{"compound": "Ta2VCo", "space_group": "Fm-3m", "system": "(111)-oriented surface", "method": "ML-r2SCAN meta-GGA", "γ_surf [J/m^2]": 2.97}
{"compound": "AgHg2AlSe4", "space_group": "I-42m", "system": "(110)-oriented surface", "method": "ML-r2SCAN+rVV10", "γ_surf [J/m^2]": 0.40}
{"compound": "Sc4MgAl3", "space_group": "R-3m", "system": "(10-11)-oriented surface", "method": "ML-r2SCAN meta-GGA", "γ_surf [J/m^2]": 1.49}
{"compound": "YBiO3", "space_group": "P6_3cm", "system": "(11-20)-oriented surface", "method": "ML-r2SCAN+rVV10", "γ_surf [J/m^2]": 0.73}
{"compound": "TmZrAs", "space_group": "I4/mmm", "system": "(112)-oriented surface", "method": "ML-r2SCAN meta-GGA", "γ_surf [J/m^2]": 1.36}
{"compound": "Pd2In3Ti", "space_group": "Pn-3m", "system": "(211) surface", "method": "ML-r2SCAN meta-GGA", "γ_surf [J/m^2]": 1.14}
{"compound": "Ti4SiO", "space_group": "I-4m2", "system": "(101)-oriented surface", "method": "ML-r2SCAN meta-GGA", "γ_surf [J/m^2]": 2.08}
{"compound": "Ca7Co13", "space_group": "Cmcm", "system": "(111)-oriented surface", "method": "ML-r2SCAN meta-GGA", "γ_surf [J/m^2]": 0.97}